Machine-learning estimates, not calculations

We ran ML-predicted r2SCAN+rVV10 on I41md niobium phosphide (103) grown on I-42d copper aluminum diselenide (101) (remark: this method failed a lab check: work of separation) and found that its work of separation is 0.96 J/m².
We ran ML-predicted r2SCAN+rVV10 on I4/mcm pentatungsten trisilicide (110) grown on P63/mmc AlTi4N3(0001) and found that its work of separation is 5.3 J/m².
We ran ML-predicted r2SCAN+rVV10 on P4/mbm Nb3B2(110) grown on I-42d silver indium sulfide (101) (remark: this method failed a lab check: work of separation) and found that its work of separation is 3 J/m².
We ran ML-predicted r2SCAN+rVV10 on P63/mmc Pt2Si3(0001) grown on Pm-3n V3Sb(111) and found that its work of separation is 4.07 J/m².
We ran ML-predicted r2SCAN+rVV10 on Fm-3m silver(100) grown on Fm-3m copper(100) and found that its work of separation is 2.77 J/m².
We ran ML-predicted r2SCAN+rVV10 on Pm-3m Ti3AlC(100) grown on I-4 Zr3Te(100) and found that its work of separation is 3.22 J/m².
We ran ML-predicted r2SCAN+rVV10 on Pm-3m TbMg(110) grown on Fm-3m cobalt disilicide (110) and found that its work of separation is 3.24 J/m².
When the nickel(001)/osmium diboride (110) interface is calculated with ML-predicted r2SCAN+rVV10 (remark: this method has passed no lab check, and failed one on pairs that react), the work of separation is 4.26 J/m².
When Pm-3m Ti3InN(100) grown on I-43m lithium orthoniobate (100) is calculated with ML-predicted r2SCAN+rVV10 (remark: this method failed a lab check: work of separation), the work of separation is 2.73 J/m².
We ran ML-predicted r2SCAN+rVV10 on Im-3m lithium(111) grown on Fm-3m cobalt disilicide (111) and found that its work of separation is 2.39 J/m².
We ran ML-predicted r2SCAN+rVV10 on Pm-3m TiTc(100) on F-43m TbNiSb(110) (remark: this method failed a lab check: work of separation) and found that its work of separation is 3.4 J/m².
We ran ML-predicted r2SCAN+rVV10 on P63/mmc Mo2GaC(10-10) grown on F-43m HoNiSb(110) (remark: this method failed a lab check: work of separation) and found that its work of separation is 1.93 J/m².
We ran ML-predicted r2SCAN+rVV10 on P6/mmm LaCu2(10-10) grown on P4/mmm MnIr(110) and found that its work of separation is 3.45 J/m².
We ran ML-predicted r2SCAN+rVV10 on Pnma lanthanum chromite (100) grown on I-42d CuBS2(101) and found that its work of separation is 1.15 J/m².
We ran ML-predicted r2SCAN+rVV10 on P21/m Nb2Se3(10-1) grown on F-43m indium phosphide (110) (remark: this method failed a lab check: work of separation) and found that its work of separation is 0.42 J/m².
We ran ML-predicted r2SCAN+rVV10 on Pm-3m SrTl(100) grown on Fm-3m Co2MnAl(111) and found that its work of separation is 2.63 J/m².
We ran ML-predicted r2SCAN+rVV10 on P6/mmm CoSn(0001) grown on P42/mnm chromium dioxide (101) and found that its work of separation is 2.33 J/m².
We ran ML-predicted r2SCAN+rVV10 on Fm-3m germanium telluride (110) grown on P4/nmm AgLaOS(001) and found that its work of separation is 0.98 J/m².
When Fm-3m thorium monophosphide (100) grown on P63/mmc ruthenium(0001) is calculated with ML-predicted r2SCAN+rVV10, the work of separation is 3.11 J/m².
When Pnma ZrPtGe(001) on R-3m SrNiF6(11-20) is calculated with ML-predicted r2SCAN+rVV10 (remark: this method failed a lab check: work of separation), the work of separation is 3.5 J/m².
When Fm-3m neodymium antimonide (100) grown on R-3m Ba2NF(10-14) is calculated with ML-predicted r2SCAN+rVV10 (remark: this method failed a lab check: work of separation), the work of separation is 0.74 J/m².
We ran ML-predicted r2SCAN+rVV10 on Pnma dicalcium silicide (001) grown on P63/mmc molybdenum diselenide (0001) and found that its work of separation is 0.76 J/m².
We ran ML-predicted r2SCAN+rVV10 on Fm-3m tantalum nitride (100) grown on P63/mmc titanium aluminum carbide 312 (0001) and found that its work of separation is 3.99 J/m².
When I4/mcm Hf2Ge(211) grown on Fm-3m iridium(100) is calculated with ML-predicted r2SCAN+rVV10, the work of separation is 5.71 J/m².